MgCl₂·12H₂O in No. 14
functional: ML-DFT-r2SCAN
energy separation to the next conduction band: 1.27 eV